Estimated by a model fitted to DFT

Within surrogate HSE06, a complex of an As_O substitution and a hydrogen atom at an interstitial site in m-HfO2 is found to have a binding energy when E_F lies at mid-gap of 0.95 eV.
Within estimated HSE06, the N vacancy in the first coordination shell of Ba at a site normally held by Ga in wurtzite GaN (P63mc) is found to have a binding energy (positive if they attract) (Fermi level at the valence band's top) of 1.94 eV.